PbSnMg4O8 (space group P-1) by ML-r²SCAN -> mean linear thermal expansion at 300 K 8.9 ppm/K
Sr3ON4 (space group I4/mmm) by ML-r²SCAN, quasi-harmonic to first order -> mean linear thermal expansion at 300 K by r2SCAN 17.6 10⁻⁶/K